- RuB2 on a 6H-SiC(000-1) substrate: ML-r2SCAN meta-GGA interfacial energy 1.84 J/m^2
- NbPd3 on a Ga2AsSb(001) substrate: ML-r2SCAN meta-GGA interfacial energy 0.29 J/m^2
- Lu5Si3 on a Si(111) substrate: ML-r2SCAN meta-GGA interfacial energy 0.76 J/m^2
- Cr on a ZnS(110) substrate: ML-r2SCAN meta-GGA interfacial energy 1.71 J/m^2
- Ca5Si3 on GaAs(001): ML-r2SCAN meta-GGA interfacial energy -0.85 J/m^2
- HfN on AlSb(110): ML-r2SCAN meta-GGA interfacial energy 1.13 J/m^2
- Mg2Er on an AlN(000-1) substrate: ML-r2SCAN meta-GGA interfacial energy 1.14 J/m^2
- PtBi on GaP(001): ML-r2SCAN meta-GGA interfacial energy 0.67 J/m^2